Surrogate-model predictions for real and hypothetical materials (not simulated directly).

With ML-r2SCAN+rVV10, we obtain for Zr(0001) on TiC(001) (rock salt structure) (remark: this method failed a lab check) a work of separation of 3.56 J/m².
Calculations on Hf2TeN2O3 in P-1 with ML-r2SCAN+rVV10 yield a shear modulus of 50 GPa.